{"compound": "PtTe", "space_group": "R-3m", "method": "ML-DFT (r2SCAN)", "electron-phonon resistivity at 300 K [μΩ-cm]": 14}
{"compound": "FeSb2Se6", "space_group": "Pbcn", "system": "Fe_i diffusion, ion charge: 2, path: the easiest", "method": "ML-r²SCAN+U on a learned potential's paths", "migration barrier [eV]": 0.9}